| formula | space group | case | theory | remark | EA [eV] |
|---|---|---|---|---|---|
| Ba2NiSi2O7(001) surface | C2/c | from the bulk band edges | ML-DFT (r2SCAN) | - | 2.23 |
| RaBe2V2O8(10-10) surface | R-3m | from the bulk band edges | ML-DFT (r2SCAN) | - | 4.09 |
| K3AlO3(010) surface | P2_1/c | from the bulk band edges | ML-DFT (r2SCAN) | - | -0.72 |
| CsK2TbV2O8(01-11) surface | P-3m1 | from the bulk band edges | ML-DFT (r2SCAN) | 4f levels left out | 2.21 |
| CrCl3 (chromic chloride) | R-3 | (10-17) facet, from the bulk band edges | ML-r2SCAN+U+rVV10 | - | 5.23 |
| Ca2Te3O8(010) surface | C2/c | from the bulk band edges | ML-hybrid DFT (HSE06) | - | 2.03 |
| KHoS2(01-18) surface | R-3m | from the bulk band edges | ML-hybrid DFT (HSE06) | 4f levels left out | 2.17 |
| Ba8LaPr3Pa4O24(001) surface | P2_1/c | from the bulk band edges | ML-DFT (r2SCAN) | 4f levels left out | 0.37 |